Estimates, from a fitted model

For each compound: ML-estimated elastic constant C12 [GPa]; ML-estimated thermal conductivity κ [W/m·K]; ML-estimated highest zone-center phonon frequency [cm⁻¹]; ML-estimated thermal expansion coefficient [×10⁻⁶ K⁻¹]; ML-estimated enthalpy of formation ΔH_f [eV/atom]
Ni0.89Rh0.11 (Fm-3m): 160, 94, 288, 12, -0.03
intermetallic Ag0.88Au0.12 (Fm-3m): 100, 306, 169, 18, -0.02
KCsCl2 (potassium cesium chloride): 7.9, 1.38, 144, 40, -2.28
In0.92Ga0.08N: 110, 35.6, 622, 4.3, -0.13
KSrF3: 22, 3.16, 340, 23, -3.69
Ti0.92Y0.08O1.909 (titanium yttrium oxide): 140, 3.51, 837, 7.7, -3.33
MnW2: 180, 18.0, 299, 7.8, 0.07
intermetallic MoAgV: 120, 29.7, 295, 9, 0.11
CdZn2 (P63/mmc): 42, 94, 143, 29, -0.01
MgP2 (magnesium phosphide): 38, 7.2, 480, 4.2, -0.53
Al3S: 45, 27.9, 399, 14, -0.44
Cr3Sb6.1Te0.9: 38, 2.60, 242, 12, -0.16
Zn2SiS4: 40, 3.13, 537, 9, -0.97
ErNi2Si2C: 110, 19.2, 645, 10, -0.61
ZrSi0.6Ge0.4O4: 120, 7.4, 949, 4.3, -3.28
intermetallic Fe0.36Ni0.64: 140, 127, 285, 12, -0.08
SnGeS4: 3.4, 2.55, 411, 10, -0.46
NaSnF3 (sodium tin fluoride): 19, 1.33, 458, 30, -2.59
MoS2O6: 18, 3.35, 1175, 23, -1.44
Mn3Ga2Si3O12 (Ia-3d): 110, 3.64, 1005, 6.5, -2.65
Zn2SnSe4 (zinc tin selenide): 27, 2.41, 239, 10, -0.66
intermetallic PdPt3Pb2: 120, 17.8, 189, 12, -0.25
V5SiGa2: 80, 5.8, 450, 10, -0.41
Cd5In4Se11: 33, 1.65, 236, 8.0, -0.65